Estimated by a model fitted to DFT

estimated r2SCAN+rVV10 gives P4/mmm NbIr(101) on Fm-3m LiF(100) (remark: this method failed a lab check: work of separation) an ideal work of separation of 0.84 J m-2. estimated r2SCAN+rVV10 predicts that the orthorhombic Pt2Ge3(100)/tetragonal Ti5Si4(100) interface has an ideal work of separation of 3.79 J m-2. estimated r2SCAN+rVV10 gives the hexagonal Be(0001)/orthorhombic CaSO4(001) interface (remark: this method failed a lab check: work of separation) an ideal work of separation of 0.38 J m-2. estimated r2SCAN+rVV10 predicts that Li(110)/SiO2(111) (α-cristobalite structure) (remark: this method failed a lab check: a work of adhesion's change between two substrates) has an ideal work of separation of 1.44 J m-2. estimated r2SCAN+rVV10 gives the trigonal IrGe4(0001)/cubic TaIr3(111) interface an ideal work of separation of 3.55 J m-2. estimated r2SCAN+rVV10 predicts that Im-3m Cs(111) on Cmc21 MoP2(111) has an ideal work of separation of 0.95 J m-2. estimated r2SCAN+rVV10 predicts that the rhombohedral KErTe2(11-20)/trigonal AgScSe2(10-10) interface has an ideal work of separation of 0.75 J m-2. estimated r2SCAN+rVV10 gives Fm-3m ThN(100) on P63mc CdSe(11-20) (remark: this method failed a lab check: work of separation) an ideal work of separation of 1.18 J m-2. estimated r2SCAN+rVV10 predicts that the cubic Ni(100)/orthorhombic TiB(210) interface has an ideal work of separation of 4.86 J m-2. estimated r2SCAN+rVV10 predicts that P63/mmc Cd(10-11) on Fm-3m ZrO2(110) (remark: this method failed a lab check: work of separation) has an ideal work of separation of 0.84 J m-2. estimated r2SCAN+rVV10 gives the cubic Cu(100)/cubic ScAl3(110) interface an ideal work of separation of 2.82 J m-2. estimated r2SCAN+rVV10 predicts that the cubic Pd3Sn(111)/rhombohedral RbSmO2(0001) interface (remark: this method failed a lab check: work of separation) has an ideal work of separation of 0.49 J m-2.